Estimates from a network trained on simulations for materials that may not exist

CuAu (101)–LiCl (001) (rock salt type) interface | ML-r²SCAN+rVV10 | interfacial distance: 2.96 Å
NiRh2ZnC (space group P4/mmm) | ML-r2SCAN | ε_2^inter(1.25 eV): 42.5
CsSiB₃PbO₈ (space group P2₁) | ML-r2SCAN | electron-polaron binding energy E_b: 227 meV
Zn₄Pt₃Al (space group R3̄m) | ML-r2SCAN | reflectivity for light of wavelength 650 nm: 69.7 %
KLi₂PuI₆ (space group R3) | ML-r²SCAN+rVV10 | separation of the two highest valence bands in the VBM spin channel: 0.056 eV
Fm-3m Na2Se(111) on Fm-3m ScN(100) | ML-r²SCAN+rVV10 | interface dipole: -0.92 eV
ZnSn₃(P₂O₇)₂ (space group P2₁/c) | ML-r²SCAN shifted to the HSE06 gap | photon energy at which the direct absorption coefficient reaches 1 μm⁻¹: 3.12 eV
Sr₂Co₄P₇Rh₈ (space group P6̄) | ML-r2SCAN | daylight transmittance of a 10 nm film: 21.3 %
La₂MgNi₂SnTe₇S₃ (space group P4mm) | ML-r²SCAN+rVV10 | ε_2^inter(0.5 eV): 19.6
ZnScGaSeS₃ (space group P1) | ML-r2SCAN | square of the largest thickness-shear coupling factor k: 1.1 %
AlTi₂ (space group P6/mmm) | ML-LDA | total magnetic moment per atom: 0.000 Bohr magnetons per atom
SrBaTi₂N₄ (space group P4mm) | ML-r2SCAN | largest longitudinal piezoelectric voltage constant: 54 mV m/N